Estimated by a model fitted to DFT

Calculations on Pm-3m HoTl(111) on P42/mnm RuO2(100) with ML-r2SCAN+rVV10 yield a work of separation of 4.8 J/m².